Source of all values: a machine-learned model estimating the named method's output, not calculations or measurements. Some random noise has been added.

System: diamond cubic Si (Fd-3m) containing an extra W atom between lattice sites attached to a vacant site bordered by three Mg in substitutional positions; functional: ML-DFT-HSE06; interstitial trapping energy (energy before capture minus energy after, neutral charge states throughout): about 1.5 eV.
ML-r2SCAN+rVV10 puts the work of separation (relaxed separated slabs minus the joined interface, per unit area, with the impurity on its preferred side) for the Pd(111)/β-silicon nitride-structured Si3N4(10-10) stack with 12.5 F atoms per square nanometre between the layers (remark: this method failed its lab check) at about 1.0 J m-2.
Question: For the Ge-on-Si substitution sitting between the ScPt3 (relaxed from COD 1523300) film and the Si(111) surface (remark: an idealized interface), what is the dopant segregation energy in ML-DFT-r2SCAN? Answer: -0.1 eV.
Checked the ML-DFT-r2SCAN relaxed work of separation (impurity left on the energetically preferred surface) for the Bi(0001)/CoSi2(110) stack with 4.2 atoms of N per square nanometre between the layers (remark: not checked against measurements) and got 0.53 J m-2.
Question: For a pair made of Zn at a substitutional site and As at a substitutional site in diamond-cubic germanium, what is the E_b for neutral pair from neutral constituents (positive means attraction) in ML-DFT-HSE06? Answer: about 1.5 eV.
Result for P_O–Bi_O in alpha-quartz silica, ML-DFT-HSE06 level, binding energy (positive if they attract) (between neutral defects): 1.1 eV.
Checked the ML-DFT-HSE06 binding energy (positive if they attract) (between neutral defects) for the sodium-lithium pair (Na_Si–Li_i) in Si-I and got 1.7 eV.
ML-DFT-r2SCAN predicts the dopant segregation energy (positive if the dopant prefers the semiconductor interior to every interface site) for an interstitial C atom at the buried interface of a-Tb2O3-covered Si(001) (remark: an idealized interface; a learned potential made the glass) to be 0.27 eV.
The binding energy of the added interstitial obtained with ML-DFT-HSE06 for interstitial Ti attached to the vacancy-dopant cluster BV in Si (elemental silicon) (remark: all defects neutral) is 3.55 eV.
The ML-DFT-r2SCAN result for the interface segregation energy (referenced to the dopant inside the semiconductor, negative if the best interface site attracts it) of a single Sc interstitial at the boundary between Si(111) and a film of MoNi4 (relaxed from COD 1523776) (remark: an idealized interface) is -4.1 eV.
The ML-DFT-HSE06 prediction for the interstitial detachment energy (cost of moving the added interstitial far from the cluster, all species neutral) of one Ru atom in an interstitial position attached to the Te3V cluster in Si is 1.3 eV.
For a defect pair of Sn substituting for Ge and Ru in an interstitial position in quartz-type GeO₂, we find the ML-DFT-HSE06 E_b (positive = bound) for neutral pair from neutral constituents to be 0.9 eV.
The short answer is that the ML-DFT-r2SCAN interfacial segregation energy (energy at the preferred interface site, taking the semiconductor interior as zero) for one P atom in place of a host Ge atom at the interface of a-HfO2 on Ge(001) (remark: an idealized interface; a learned potential made the glass) is about -1.04 eV.
For the YRh (relaxed from COD 2310893)/Si(111) interface with substitutional P on the Si site (remark: an idealized interface), ML-DFT-r2SCAN gives the best-site segregation energy as -1.2 eV.
The ML-DFT-r2SCAN result for the interface segregation energy (referenced to the dopant inside the semiconductor, negative if the best interface site attracts it) of one B atom in an interstitial position at the interface between HfNi2Si2 and Si(001) (remark: an idealized interface) is about -2.97 eV.
Applied to the W(110)/Pd2Si(11-21) interface with 3.8 P atoms per square nanometre (remark: not checked against measurements), ML-DFT-r2SCAN gives the interfacial work of separation as 2.00 J m-2.
